Approximate values from a learned model for possibly hypothetical materials (not first-principles results).

* Pt contact to O-terminated diamond (111): ML-r2SCAN with HSE06 band edges (remark: this method failed a lab check) E<sub>c</sub> − E<sub>F</sub> at the interface 3.37 eV
* YRh<sub>2</sub> contact to Ge (110): ML-r2SCAN with HSE06 band edges (remark: this method failed a lab check) E<sub>c</sub> − E<sub>F</sub> at the interface 0.51 eV
* NbRh contact to Ge (110): ML-r2SCAN with HSE06 band edges (remark: this method failed a lab check) E<sub>c</sub> − E<sub>F</sub> at the interface 0.57 eV
* RhSi contact to 3C-SiC (110): ML-r2SCAN with HSE06 band edges (remark: this method failed a lab check) E<sub>c</sub> − E<sub>F</sub> at the interface 0.62 eV
* TaMoN contact to InGaAs<sub>2</sub> (001): ML-r2SCAN with HSE06 band edges (remark: this method failed a lab check) E<sub>c</sub> − E<sub>F</sub> at the interface -0.11 eV
* TiAl2 on AlSb(001): ML-r2SCAN with HSE06 band edges (remark: this method failed a lab check) E<sub>c</sub> − E<sub>F</sub> at the interface 0.91 eV
* Yb contact to AlN (10-10): ML-r2SCAN with HSE06 band edges (remark: this method failed a lab check) E<sub>c</sub> − E<sub>F</sub> at the interface 2.51 eV
* La<sub>5</sub>Si<sub>3</sub> contact to 4H-SiC (0001): ML-r2SCAN with HSE06 band edges (remark: this method failed a lab check) E<sub>c</sub> − E<sub>F</sub> at the interface 1.06 eV
* Pt<sub>2</sub>Si contact to ZnTe (110): ML-r2SCAN with HSE06 band edges (remark: this method failed a lab check) E<sub>c</sub> − E<sub>F</sub> at the interface 1.18 eV
* Nb<sub>2</sub>AlC contact to F-terminated diamond (111): ML-r2SCAN with HSE06 band edges (remark: this method failed a lab check) E<sub>c</sub> − E<sub>F</sub> at the interface 0.77 eV
* LaZn<sub>4</sub> contact to GaAs (100): ML-r2SCAN with HSE06 band edges (remark: this method failed a lab check) E<sub>c</sub> − E<sub>F</sub> at the interface 0.35 eV
* ZrRuSi contact to InGaP<sub>2</sub> (110): ML-r2SCAN with HSE06 band edges (remark: this method failed a lab check) E<sub>c</sub> − E<sub>F</sub> at the interface 0.74 eV
* V<sub>2</sub>H contact to InGaAs<sub>2</sub> (001): ML-r2SCAN with HSE06 band edges (remark: this method failed a lab check) E<sub>c</sub> − E<sub>F</sub> at the interface -0.05 eV
* MgIr2 on AlGaN2(000-1): ML-r2SCAN with HSE06 band edges (remark: this method failed a lab check) E<sub>c</sub> − E<sub>F</sub> at the interface 2.06 eV
* VNi<sub>3</sub> contact to Cd<sub>2</sub>SeTe (001): ML-r2SCAN with HSE06 band edges (remark: this method failed a lab check) E<sub>c</sub> − E<sub>F</sub> at the interface 0.08 eV
* MoPt<sub>2</sub>Si<sub>3</sub> contact to GaN (0001): ML-r2SCAN with HSE06 band edges (remark: this method failed a lab check) E<sub>c</sub> − E<sub>F</sub> at the interface 0.82 eV
* MoIr3 on Ga2AsP(110): ML-r2SCAN with HSE06 band edges (remark: this method failed a lab check) E<sub>c</sub> − E<sub>F</sub> at the interface 0.89 eV
* ZrOs on c-BN(001): ML-r2SCAN with HSE06 band edges (remark: this method failed a lab check) E<sub>c</sub> − E<sub>F</sub> at the interface 3.35 eV
* ScCu on diamond(110): ML-r2SCAN with HSE06 band edges (remark: this method failed a lab check) E<sub>c</sub> − E<sub>F</sub> at the interface 4.38 eV
* PtAl2 on Ge(110): ML-r2SCAN with HSE06 band edges (remark: this method failed a lab check) E<sub>c</sub> − E<sub>F</sub> at the interface 0.65 eV
* Ta<sub>2</sub>B contact to H-terminated diamond (100): ML-r2SCAN with HSE06 band edges (remark: this method failed a lab check) E<sub>c</sub> − E<sub>F</sub> at the interface 4.73 eV
* Pt<sub>2</sub>Sn<sub>3</sub> contact to c-BN (110): ML-r2SCAN with HSE06 band edges (remark: this method failed a lab check) E<sub>c</sub> − E<sub>F</sub> at the interface 2.31 eV
* ZrCu<sub>5</sub> contact to InAlAs<sub>2</sub> (001): ML-r2SCAN with HSE06 band edges (remark: this method failed a lab check) E<sub>c</sub> − E<sub>F</sub> at the interface 0.43 eV
* NiB contact to ZnSe (001): ML-r2SCAN with HSE06 band edges (remark: this method failed a lab check) E<sub>c</sub> − E<sub>F</sub> at the interface 1.09 eV